Surrogate-model predictions

estimated r²SCAN+rVV10 run on ZrRh3(110)/ilmenite-type CaSnO3(10-14) (remark: this method failed a lab check: work of separation) finished: work of separation W_sep = 2.37 J/m2
estimated r²SCAN+rVV10 run on Pd4S(110)/YCuO2(10-10) (remark: this method failed a lab check: work of separation) finished: work of separation W_sep = 1.53 J/m2